Machine-learning estimates, not calculations

Crystal, Symmetry, Case, Functional, Remark, Acceptor level (0/-) above Ev [eV]
HfO2, Pca21, In on Hf's site next to Ti on Hf's site, surrogate HSE06, shallow levels aren't counted, 0.73